Machine-learning estimates for possibly hypothetical materials.

[ML-r2SCAN+rVV10 with HSE06 band edges] Pm-3m SrHg(110) on R-3m RbNdO2(10-14) (remark: this method failed a lab check; 4f levels left out): electron barrier = 1.11 eV
[ML-r2SCAN with HSE06 band edges] orthorhombic Cu₂HgGeS₄ (space group #31), substitutional Cr impurity at the Ge site, Δμ at the growth limit of lowest defect ΔH_f (remark: further charges may be stable): formation energy with Fermi level in mid gap = 1.08 eV
[ML-PBEsol] cubic Ti₃MnZn₂N (space group #227): bulk modulus = 168 GPa
[ML-r2SCAN] amorphous Si₀.₈Sc₀.₁₆La₀.₀₄O₁.₃₁₂N₀.₃₉₂ (remark: a learned potential made the glass): formation energy = -2.56 eV/atom
[ML-r2SCAN, without spin-orbit coupling, over all directions] CH5NaO6P2 (space group P21/c): mean electron mass = 0.61 m_e
[ML-r2SCAN+rVV10] amorphous Ge₃₉Sb₁₀Te₂₃Se₂₈ (remark: a learned potential made the glass): formation energy = -0.03 eV/atom
[ML-HSE06] orthorhombic Ti₃Sn₇O₂₀ (space group #65), substitutional Si impurity at the Sn site (remark: further charges may be stable): transition level above valence band (0/-1) = 3.52 eV
[ML-HSE06] Y4GaTe2S (space group P2/m): estimated band gap = 0.00 eV
[ML-r2SCAN+U] Na3PaO4 (space group Fmmm), Pa and Na on each other's sites, charge: 0: energy to exchange two nearby atoms = 2.21 eV
[ML-r2SCAN with HSE06 band edges] monoclinic Sr₆Sc₂Al₄O₁₅ (space group #5), substitutional Li impurity at the Sr site (remark: further charges may be stable): transition level above valence band (0/-1) = 1.25 eV
[ML-r2SCAN] Ag₃Pt/a-HfO₂ interface, interfacial oxygen 4.5 nm⁻² (remark: a learned potential made the glass; this method failed a lab check): effective work function = 5.88 eV
[ML-r2SCAN] triclinic Mg₁₆IrGe₇O₃₂ (1̄21) (space group #1): surface energy = 1.27 J/m2